Compound, Space group, Case, Method, Remark, Result
AgSbTeO₆, "P-31c, No. 163", -, ML-r²SCAN+U, -, mean linear thermal expansion at 300 K 8.2 ppm/K
LaCo₂Cu₂, "C2/m, No. 12", -, ML-r²SCAN, -, plasma frequency 2.94 eV
NaAg₃HfTe₄, "P-43m, No. 215", -, ML-r²SCAN+rVV10, -, mean electron effective mass 0.85 m_e
CaLa₂SiN, "P4/mmm, No. 123", -, ML-r²SCAN, -, mean linear thermal expansion at 300 K 9.8 ppm/K
KNbO₃/YAlO₃ heterojunction (substrate: Ba₀.₅Sr₀.₅HfO₃(001)), -, -, an ML model of a dielectric-dependent hybrid with spin–orbit coupling, this method failed a lab check, hole barrier from the first layer into the second 0.46 eV
ScCl₃ (scandium trichloride), "R-3c, No. 167", -, ML-r²SCAN+U, without LO-TO splitting, highest zone-center phonon frequency 354 cm-1
(0 2 3) Pm₄HgSe₂ surface, "Cmcm, No. 63", -, ML-r²SCAN+rVV10, -, work function 3.05 eV
(0 1 0) BaGeN₂ surface, "Cmce, No. 64", -, ML-r²SCAN, -, ionization energy 1.97 eV
Cd₀.₁₈₇₅Mg₀.₈₁₂₅Te/MgS₀.₁₈₇₅Se₀.₈₁₂₅ heterojunction (substrate: CdTe(110)), -, -, ML-HSE06 with spin–orbit coupling, this method failed a lab check, electron barrier from the first layer into the second -0.68 eV
YZnAsO, "P4/nmm, No. 129", cobalt-on-yttrium substitution (Co_Y), ML-DD-RSH-CAM, further charges may be stable, transition level above valence band (+1/0) 0.01 eV
Bi₄Cu₄S₉, "Pnma, No. 62", -, ML-r²SCAN, without LO-TO splitting, highest zone-center phonon frequency 335 cm-1
C₁₇H₁₅N₃OSe, "R3, No. 146", -, ML-r²SCAN+rVV10, -, hole mass 10.4 m_e
Na (110)/corundum-structured Ga₂O₃ (0001), -, -, ML-r²SCAN+rVV10, this method failed a lab check, work of separation 1.50 J/m²
ZrRaO₃, "R-3, No. 148", -, ML-r²SCAN+rVV10, -, mean lattice thermal conductivity with one isotope of each element at 300 K by the Boltzmann equation in r2SCAN 3.5 W/(m K)
Li₄SrN₂, "R-3m, No. 166", nitrogen monovacancy (V_N), ML-HSE06, further charges may be stable, transition level above valence band (+1/0) 2.31 eV
SrSnO3/Ba0.5Sr0.5HfO3 on KTaO3(001), -, -, an ML model of a dielectric-dependent hybrid with spin–orbit coupling, this method failed a lab check, electron barrier from the first layer into the second 1.75 eV
Sr5Si2Bi, I4/mcm, -, ML-r²SCAN+rVV10, -, estimated band gap 0.00 eV
V₃Au, "I4/mmm, No. 139", -, ML-r²SCAN, -, phonon-limited resistivity at 300 K 54 μΩ cm
Y₄Mg₅In, "C2/m, No. 12", -, ML-r²SCAN, -, plasma frequency 2.77 eV
amorphous Si85B10Al5 oxide, -, -, ML-r²SCAN, a learned potential made the glass, static dielectric constant 3.81
O₅Si, "P-3m1, No. 164", -, ML-r²SCAN, without LO-TO splitting, highest zone-center phonon frequency 1528 cm-1
"a-Ge-P-Sb (30 at.% P and 21 at.% Sb, balance Ge)", -, -, ML-r²SCAN+rVV10, a learned potential made the glass, formation energy 0.12 eV/atom
R-3m RbLaSe2(0001) on Pnnm CaCl2(010), -, -, ML-r²SCAN+rVV10, this method failed a lab check, work of separation 0.12 J/m²
Ba₂Sr₇Ca₄Ge₈O₂₉, "P1, No. 1", -, ML-HSE06, -, estimated band gap 5.39 eV